ML estimates for real and hypothetical materials (not first-principles results)

ML-r²SCAN+rVV10 run on Ag2Br8Ni2Sn (No. 147) finished: electron mass parallel to the c-axis = 13.6 m_e